These calculated values have been blurred a little, so none is exact.

Modelling a carbon–titanium defect pair (C_O–Ti_Hf) in orthorhombic HfO2 (Pca2_1) with approximate DFT-HSE06, one finds that the binding energy Eb (energy released on pairing) for C_O^{2-} + Ti_Hf^{-} ⇌ (C_O-Ti_Hf)^{3-} is -0.38 eV.
For 1L-MoTe2/1L-WSe2 (remark: this method failed a lab check: barrier for holes), the valence-band offset (bottom layer minus the top layer) expected from approximate r²SCAN+rVV10 with HSE06 band edges is about -0.53 eV.
In approximate r²SCAN+rVV10, the work of separation (WoS) associated with a film of LaMg2(111) (Fd-3m) on LaSeF(10-12) (P6_3/mmc) (remark: this method failed a lab check: work of separation) is about 1.57 J m-2.
Here the metastable trap depth Ec − Et (+/0) for a vacancy–hydrogen defect pair (V_O–H_i) in cuprite (Cu2O) (remark: the atom fills the vacancy) is given by approximate DFT-HSE06 as about 0.66 eV.
The energy of the highest-lying transition state in which the impurity atom moves for platinum-vacancy-assisted migration of platinum-site tungsten in Pt, according to approximate DFT-r2SCAN, is about 3.09 eV.
According to approximate r²SCAN with HSE06 band edges, the Schottky barrier height for electrons for the interface between RuAl and CdSe(000-1) (remark: this method failed a lab check: a barrier's change between two contacts on one III–V crystal; this method failed a lab check: a barrier's change between two nitrides or other such compounds on Si or Ge) equals about 0.06 eV.
With exchange and correlation described by approximate HSE06 + SOC, the valence-band offset (first layer minus the second layer) for the Zn0.1875Mg0.8125Se0.6875Te0.3125–Cd0.9375Mg0.0625S0.0625Se0.9375 heterointerface, coherently strained to (001)-oriented Hg0.6875Zn0.3125Se is about -0.07 eV.
For the work of separation (WoS) of a film of MgAu(110) (Pm-3m) on PbS(100) (Fm-3m) (remark: this method failed a lab check: work of separation), approximate r²SCAN+rVV10 yields 0.8 J m-2.
We report the approximate DFT-r2SCAN interfacial segregation energy relative to bulk GaAs for Sc in place of Al or Ga at the interface of Al0.25Ga0.75As on GaAs(001) (1.56×10¹⁴ per cm²) as about -0.03 eV.
As for beryllium interstitial migration in orthorhombic HfO2 (Pca2_1, polar orthorhombic, +2 charge state), the energy barrier for migration along [0 0 1] with approximate DFT-HSE06 comes out at about 1.1 eV.
With approximate DFT-r2SCAN, the grain boundary segregation energy for the lowest-energy site for Hg solute in hcp Co at 500 K is -0.73 eV.
For the conduction-band offset (film minus the substrate) of the CuGaTe2(110) (I-42d)/Ba2OTe(001) (P4/nmm) heterointerface, approximate r²SCAN+rVV10 with HSE06 band edges yields about -0.71 eV.
For 1L-PtSeTe/1L-HfSeS (remark: unreliable, as it has next to no gap), the conduction-band offset (top layer minus the bottom layer) at the approximate r²SCAN+rVV10 with HSE06 band edges level of theory is about 1.13 eV.
[approximate DFT-HSE06] The binding energy Eb (energy released on pairing) for neutral pair from neutral constituents for Li on Mg's site next to Li on Mg's site in MgO (Fm-3m) is -0.18 eV.
The table lists the approximate r²SCAN+rVV10 with HSE06 band edges valence-band offset (bottom layer minus the top layer) for PtSeTe on MoTeS (remark: unreliable, as it has next to no gap; this method failed a lab check: barrier for holes) as about -0.9 eV.
